The following values are all machine-learning estimates of the named functional's results, rather than calculations or measurements. Some random noise has been added.

The value we adopt for the ML-predicted HSE06 binding energy (separated minus paired, all defects neutral) of a pair of adjacent defects in anatase TiO2 comprising the B_Ti substitutional defect and interstitial C is 2.6 eV.
In ML-predicted HSE06, the neutral-pair binding energy associated with the Hf_i defect captured by the Mo monovacancy in bulk 2H-MoS2 is 5.57 eV.
When the Ti-on-Zn substitution as a nearest neighbour of N at a site normally held by Se in zinc-blende ZnSe (remark: all defects neutral) is treated with ML-predicted HSE06, the pair binding energy is 4.07 eV.
In the case of a single Cr atom replacing Ga immediately neighbouring an empty P lattice site in zinc-blende GaP, the defect-pair binding energy (all species neutral, positive for attraction) from ML-predicted HSE06 is about 0.43 eV.
The entry for Zn on the Sc sublattice and one Si atom in place of a host O atom in adjacent positions in the bixbyite Sc2O3 lattice records the ML-predicted HSE06 binding energy (separated minus paired, all defects neutral) as 1.9 eV.
ML-predicted HSE06 pair binding energy (neutral charge states, negative if unbound) for Hf on the Sn sublattice as a nearest neighbour of the Co_i defect in rutile SnO2: 1.2 eV.
Q: What is the ML-predicted HSE06 binding energy (drop in energy from two distant neutral defects to one neutral pair) for the first-neighbour pair formed by the Re_Si substitutional defect and F on the C sublattice in 3C-SiC? A: about 1.9 eV.
Turning to the first-neighbour pair formed by the Li_i defect and W occupying one Zn site in ZnS (F-43m), the ML-predicted HSE06 binding energy (neutral pair relative to its separate neutral parts, positive if bound) amounts to 0.8 eV.
The ML-predicted HSE06 prediction for the pair binding strength (energy by which the neutral pair lies below its separate neutral constituents) of substitutional Te on the S site directly beside Na substituting for Mo in monolayer MoS2 is 0.6 eV.
We consider the 1NN complex of F at a site normally held by O with one Li atom in place of a host Ti atom in anatase TiO2, for which the ML-predicted HSE06 neutral-state binding energy is 4.1 eV.
The ML-predicted HSE06 result for the pair binding energy (neutral charge states, negative if unbound) of the first-neighbour pair formed by one N atom in place of a host Mo atom and Se substituting for Mo in monolayer MoTe2 is 1.11 eV.
Entry for HfZrO4 (Pc) in which a vacant Hf site has captured Na at an interstitial site: ML-predicted HSE06 association energy (energy released on pairing, with all species neutral) = about 7.72 eV.
Checked the ML-predicted HSE06 defect-pair binding energy (all species neutral, positive for attraction) for one B atom in place of a host W atom directly beside a single Nb atom replacing W in monolayer WS2 and got about 1.0 eV.
As for the nearest-neighbour configuration of Ag at an interstitial site and one Si atom in place of a host Te atom in zinc-blende ZnTe, the binding energy (neutral pair relative to its separate neutral parts, positive if bound) with ML-predicted HSE06 comes out at 1.9 eV.
